These calculated values have been blurred a little, so none is exact.

System: a Si–Si defect pair (Si(Al)–Si(Al)) in theta-Al2O3; functional: approximate HSE06; (0/2-) CTL below the CBM: 0.16 eV.
For Al on Zr's site next to Si on Zr's site in monoclinic ZrO2 (P21/c) (remark: the host may rearrange around Al_Zr–Si_Zr(+1)), the donor ionization energy (+/0) expected from approximate HSE06 is about 4.5 eV.
Question: For a Mg–Si defect pair (Mg(Al)–Si(Al)) in theta-Al2O3, what is the (0/2-) CTL below the CBM in approximate HSE06? Answer: about 0.47 eV.
Evaluating the (0/-) CTL below the CBM for a Li–Li defect pair (Li(Be)–Li(Be)) in bromellite (BeO) with approximate HSE06 gives 9.35 eV.
Evaluating the (0/2-) CTL below the CBM for an Al–P defect pair (Al(Si)–P(Si)) in zircon (ZrSiO4) with approximate HSE06 gives 1.24 eV.
The approximate HSE06 number for the (0/-) CTL below the CBM of a C–vacancy defect pair (C(N)–V(N)) in wurtzite AlN is 1.1 eV.
For Al on Si's site in Si2N2O (Cmc21), the (0/-) CTL below the CBM expected from approximate HSE06 is 5.42 eV.
Entry for a H–O defect pair (H(i)–O(i)) in ZnGaInO4 (P2/m, compositionally ordered alloy): approximate HSE06 (2+/+) CTL below the CBM = about 2.2 eV.
